Estimated by a model fitted to DFT

a film of rock-salt KH (110) on perovskite PrScO3 (001) was studied in surrogate r²SCAN+rVV10, where its work of separation W_sep equals 0.93 J/m2.

Cmcm Hf3AlN(010) on I-42d CuInSe2(101) was studied in surrogate r²SCAN+rVV10 (remark: this method failed a lab check: work of separation), where its work of separation W_sep equals 3.07 J/m2.

a film of tetragonal Ni3P (110) on hexagonal MgB2 (10-11) was studied in surrogate r²SCAN+rVV10, where its work of separation W_sep equals 2.66 J/m2.

a film of monoclinic NbAs2 (001) on fluorite-type DyH2 (111) was studied in surrogate r²SCAN+rVV10, where its work of separation W_sep equals 2.38 J/m2.

Within surrogate r²SCAN+rVV10, a film of cubic Ir (100) on cubic BaSnO3 (110) (remark: this method failed a lab check: work of separation) is found to have a work of separation W_sep of 2.24 J/m2.

Within surrogate r²SCAN+rVV10, a film of trigonal Ti2O (0001) on orthorhombic CaNb2O4 (010) (remark: this method failed a lab check: work of separation) is found to have a work of separation W_sep of 1.89 J/m2.

Pm-3m SrMg(100) on Im-3m Cs(110) was studied in surrogate r²SCAN+rVV10, where its work of separation W_sep equals 0.49 J/m2.

Pm-3n V3Sn(100) on Fm-3m Ir(111) was studied in surrogate r²SCAN+rVV10, where its work of separation W_sep equals 4.77 J/m2.

Within surrogate r²SCAN+rVV10, a film of fcc Pb (100) on orthorhombic CrB (010) is found to have a work of separation W_sep of 2.51 J/m2.

Within surrogate r²SCAN+rVV10, a film of cubic V3Sb (100) on hexagonal Mg (0001) is found to have a work of separation W_sep of 1.79 J/m2.

Within surrogate r²SCAN+rVV10, a film of B20 PdGa (110) on cubic TaIr3 (111) is found to have a work of separation W_sep of 3.75 J/m2.

Ce (111) deposited on Ti-ended TiB2 (0001) was studied in surrogate r²SCAN+rVV10 (remark: this method has passed no lab check, and failed one on pairs that react), where its work of separation W_sep equals 3.12 J/m2.

a film of fcc Cu (100) on cubic Nb3Ge (110) was studied in surrogate r²SCAN+rVV10, where its work of separation W_sep equals 3.94 J/m2.

Within surrogate r²SCAN+rVV10, a film of hexagonal MgTe (11-20) on cubic GaP (100) is found to have a work of separation W_sep of 0.97 J/m2.

Within surrogate r²SCAN+rVV10, a film of tetragonal Nb3B2 (111) on hexagonal Ru (10-10) is found to have a work of separation W_sep of 5.88 J/m2.

Within surrogate r²SCAN+rVV10, a film of hexagonal Nb2AlC (0001) on rhombohedral Pt3Te4 (0001) is found to have a work of separation W_sep of 2.72 J/m2.

Within surrogate r²SCAN+rVV10, P4/mbm Nb3B2(111) on Cmcm TlI(111) (remark: this method failed a lab check: work of separation) is found to have a work of separation W_sep of 1.56 J/m2.

Within surrogate r²SCAN+rVV10, a film of cubic Fe (110) on WC-type MoP (10-11) is found to have a work of separation W_sep of 4.14 J/m2.

a film of cubic GaSb (110) on cubic TiNiSn (110) was studied in surrogate r²SCAN+rVV10, where its work of separation W_sep equals 2.59 J/m2.

Within surrogate r²SCAN+rVV10, Fddd TiSi2(010) on P6/mmm ZrB2(0001) is found to have a work of separation W_sep of 4.04 J/m2.

P21/m NbSe3(001) on P213 PtAl(110) was studied in surrogate r²SCAN+rVV10, where its work of separation W_sep equals 1.34 J/m2.

Within surrogate r²SCAN+rVV10, a film of cubic PtSn2 (111) on hexagonal Co (0001) is found to have a work of separation W_sep of 2.06 J/m2.

Within surrogate r²SCAN+rVV10, a film of trigonal Sb2Te (0001) on α-BiNbO4 (010) (remark: this method failed a lab check: work of separation) is found to have a work of separation W_sep of 0.24 J/m2.

Within surrogate r²SCAN+rVV10, a film of hexagonal Pt2Si3 (0001) on rhombohedral RbErO2 (10-14) (remark: this method failed a lab check: work of separation) is found to have a work of separation W_sep of 1.45 J/m2.